Estimates for ideal, clean interfaces

compound & theory & interfacial work of separation [J/m²] \\
\hline
B$_{27}$-TiB(001)/monoclinic Ni$_3$Sn$_4$(001) interface & surrogate r2SCAN+rVV10 & 3.39 \\